Machine-learning estimates, not calculations

| Compound | Method | Remark | Work of separation [J/m²] |
|---|---|---|---|
| Mg (0001) on a SrSn (001) substrate | ML-estimated r2SCAN+rVV10 | - | 0.95 |
| HfRu (110) on a HfS2 (0001) substrate | ML-estimated r2SCAN+rVV10 | this method failed a lab check: work of separation | 1.72 |
| Ir (111) on a NbAs (001) substrate | ML-estimated r2SCAN+rVV10 | - | 5.78 |
| V3B4 (001) on a Li (111) substrate | ML-estimated r2SCAN+rVV10 | - | 2.25 |